ML estimates for known or invented materials

With ML-r2SCAN, we obtain for BiGa₃O₆ in Cmc2₁ (for T = 300 K) a phonon thermal conductivity for a grain size of 100 nm of 1.66 W m-1 K-1.
Calculations on CdSO4 in Pnma (at 300 K) with ML-r²SCAN+U yield a phonon thermal conductivity for a grain size of 100 nm of 1.02 W m-1 K-1.
With ML-r²SCAN+rVV10, we obtain for GaGe2SbTe6 in R3 (at 300 K) a phonon thermal conductivity for a grain size of 100 nm of 0.87 W m-1 K-1.
Calculations on InHF₂ in R3̄m (for T = 300 K) with ML-r2SCAN yield a phonon thermal conductivity for a grain size of 100 nm of 2.00 W m-1 K-1.
Calculations on Ni2Nd2Mn4O11 in C2 (at 300 K) with ML-r²SCAN+U yield a phonon thermal conductivity for a grain size of 100 nm of 2.87 W m-1 K-1.
Calculations on YAuSe₂ in Pbcm (for T = 300 K) with ML-r²SCAN+rVV10 yield a phonon thermal conductivity for a grain size of 100 nm of 0.98 W m-1 K-1.
With ML-r2SCAN, we obtain for SrV₆CuPdO₁₈ in Imma (for T = 300 K) a phonon thermal conductivity for a grain size of 100 nm of 1.98 W m-1 K-1.
With ML-r2SCAN, we obtain for Ba5Ga6O14 in P21/c (at 300 K) a phonon thermal conductivity for a grain size of 100 nm of 1.08 W m-1 K-1.
With ML-r²SCAN+U, we obtain for Ca₂MnGeO₆ in P2₁/c (for T = 300 K) a phonon thermal conductivity for a grain size of 100 nm of 5.4 W m-1 K-1.
With ML-r²SCAN+U, we obtain for Cr₂WO₆ in P3̄1m (for T = 300 K) a phonon thermal conductivity for a grain size of 100 nm of 13.0 W m-1 K-1.
Calculations on ScCr₃(BO₃)₄ in R32 (for T = 300 K) with ML-r²SCAN+U yield a phonon thermal conductivity for a grain size of 100 nm of 9.6 W m-1 K-1.
Calculations on Mn₂(SeO₃)F₂ in Pnma (for T = 300 K) with ML-r²SCAN+U yield a phonon thermal conductivity for a grain size of 100 nm of 2.28 W m-1 K-1.